* lithium mercury gallium sulfide (Li2HgGa2S5) (Cm), temperature: 300 K: ML-DFT-r2SCAN isochoric heat capacity 1.73 MJ/(m³ K)